Throughout this document, values are a machine-learned model's estimates of what the named functional would produce, not calculations or measurements. Some random noise has been added.

Density functional theory with ML-DFT (r2SCAN) puts the bulk-to-interface transfer energy (dopant energy at the best interface site minus that in the semiconductor) for a single Pt interstitial at the interface that Si(111) forms with RhGa (relaxed from COD 1540930) (remark: an idealized interface) at -2.0 eV.
The ML-DFT (r2SCAN) prediction for the dopant segregation energy (best interface site relative to the semiconductor interior, negative if the interface is preferred) of a single Pt interstitial placed at the PdSn$_4$-on-Si(110) interface (remark: an idealized interface) is -2.03 eV.
If you need the interfacial work of separation (both surfaces relaxed, impurity retained by the one that binds it more strongly) for Mg(0001) on V-terminated V$_3$Si(001) with a sheet density of 4.6e14 Mg atoms per cm² between them (remark: not checked against measurements), ML-DFT (r2SCAN) gives about 1.6 J m⁻².
For a system consisting of the Ta(110)/GaN(10-10) stack with 0.72 ML of O between the layers (remark: not checked against measurements), the ML-DFT (r2SCAN) relaxed separation energy per unit area is 0.92 J m⁻².
The value we adopt for the ML-DFT (r2SCAN) bulk-to-interface segregation energy of the P_Si substitutional defect where Yb meets Si(100) (remark: an idealized interface) is -1.3 eV.
Going by ML-DFT (r2SCAN), the dopant segregation energy (positive if the dopant prefers the semiconductor interior to every interface site) for a single W interstitial at the Si(100) face beneath a layer of Ga (remark: an idealized interface) should be -1.9 eV.
Using ML-hybrid DFT (HSE06), we find that the binding energy (neutral defects, positive means attraction) for a Mg–Zn defect pair (Mg_Si–Zn_Si) in Si is about 1.2 eV.
For the complex formed by Zn in an interstitial position and Ti in an interstitial position (Znᵢ–Tiᵢ) in α-Ge, the binding energy (positive if they attract) (between neutral defects) expected from ML-hybrid DFT (HSE06) is about 0.9 eV.
